Estimates, from a fitted model

Q: What is the ML-estimated band gap of Ba6Ta2O11 [P1, triclinic]?
A: 3.89 eV.
ML-estimated forbidden gap of F3.8I0.2Te is 4.64 eV at RT.
The ML-estimated refractive index of Na4BeP2 (R-3m, rhombohedral) is roughly 2.29.
Students should remember that Ag1.98Cu0.01Te has an ML-estimated formation enthalpy of -0.02 eV/atom.